Estimates, from a fitted model

So the ML-estimated volume per atom of LiRb₄ClO₆ is 16.42 Å³.
-- ML-estimated band gap of La2Ti2Se2O5 is 0.97 electron-volts
Typical value at room temperature, ML-estimated Debye temperature θ_D of Mo₀.₇₅W₀.₂₅: 374 kelvins
As a reference point, Ta₂SrCu₃O₉ (P3̄m1, trigonal) has an ML-estimated lattice constant a of 5.127 Å.
fwiw the ML-estimated bulk modulus of EuCo₁.₄₇Ni₀.₅₃Bi₂ is 68 GPa
Property summary for VTiEuO₆: ML-estimated static relative permittivity, 6.3.
Importantly, the ML-estimated thermal conductivity of GaNaS₂ is 3.32 W/(m K).
One useful number: NdInSe3 has an ML-estimated volume per atom of 26.8 Å³.
The ML-estimated energy gap characteristic of Pb₀.₈Co₀.₂CO₃ is 3.81 eV.
Nominal ML-estimated lattice parameter a of CuRh2Se3.6Te0.4 (Fd-3m): 10.62 Angstrom
Cl₄GaTl shows an ML-estimated melting point of around 435 kelvin.
At ambient conditions the ML-estimated longitudinal sound velocity of Gd0.8Y1.2O3 [Ia-3] is 6486 m/s.
A: ZrNd₃Sb₅ (P6₃/mcm, hexagonal) has an ML-estimated c-axis lattice constant of 0.614 nm.
yeah CuBiSO₀.₉Ag₀.₁ has an ML-estimated band gap energy of 0.97 eV
Typical ML-estimated band gap of In₂Rb₄Se₅: 3.22 eV
The ML-estimated formation enthalpy per atom of Ni₂Te₃H₂N₂O₁₄ is of order -0.98 eV/atom.